# Properties predicted by machine learning for real and hypothetical materials

crystal  symmetry  method  static dielectric constant
triclinic B$_5$BaO$_{13}$Sc$_2$Y  P1  ML-r²SCAN  11.1
monoclinic BaCaF$_7$Ga  P2/c  ML-r2SCAN+U and HSE06  9.1
triclinic thallium pyrophosphate (Tl$_4$P$_2$O$_7$)  P-1  ML-HSE  16.5
triclinic Ba$_2$O$_{12}$Re$_2$W  P-1  ML-r²SCAN  8.1
monoclinic CaO$_{20}$Ti$_{11}$  P2/m  ML-r2SCAN+U and HSE06  33.4
orthorhombic antiperovskite Ca$_3$GeO  Pnma  ML-r2SCAN and r2SCAN+rVV10  27.2
monoclinic AgCr$_3$O$_8$  C2/m  ML-r2SCAN+U and HSE06  8.7
monoclinic Al$_2$Cl$_{15}$I$_2$MnTi$_3$  P2$_1$/c  ML-r2SCAN+rVV10 and HSE06  5.43